Estimates, from a fitted model

# ML-estimated bulk modulus [GPa]; ML-estimated melting point T_m [K]; ML-estimated atomic volume Ω [Å³]; ML-estimated enthalpy of formation [eV per atom]; ML-estimated thermal conductivity [W/(m K)]
In4Ag2HgSe8: 41.5, 1131, 27.5, -0.49, 0.73
Bi3TeI7: 15.4, 704, 41.2, -0.38, 0.418
KBSe2: 15.3, 741, 27.4, -0.73, 1.76
Rh3Sc0.1Mo0.9: 273, 2057, 14.06, -0.24, 31.4
CuSn2KO2: 38.4, 994, 20.7, -1.1, 3.10
Sr5RhCo12O28: 103, 1484, 12.06, -1.7, 3.51
Al2CaGd2S7: 64, 1466, 21.7, -2.0, 0.93
Cr2TbGe2: 96, 1656, 17.49, -0.49, 4.99
Sr2CO4: 70, 1752, 14.51, -2.8, 2.20
CuGeF6: 24.5, 798, 12.22, -2.4, 3.21
Ti0.94W0.06Be12: 124, 1851, 8.67, -0.16, 53
Ta0.53W0.47B (Cmcm): 335, 3166, 10.62, -0.66, 45.7
Ta0.3Se0.7Si2: 83, 1380, 18.06, -0.33, 11.3
Nd10Te19: 62, 1711, 29.9, -1.5, 16.3
Al4S (R-3m): 69, 1090, 19.14, -0.35, 23.5
Ni3Li5Cl11: 28.4, 832, 19.08, -1.6, 1.57